ML estimates for known or invented materials.

crystal  symmetry  system  method  remark  (0/1−) level relative to the valence band maximum [eV]
CaS  No. 154  Ca antisite on the S site  ML-r2SCAN+rVV10 with HSE06 band edges  further charges may be stable  3.3
Ca4Ge2O7F2  No. 14  O antisite on the F site  ML-HSE06  further charges may be stable  1.8
SrAg2GeSeS3  No. 1  substitutional N on the S site  ML-HSE06  further charges may be stable  0.0
AgGaS2  No. 122  Ga antisite on the S site  ML-HSE06  further charges may be stable  1.8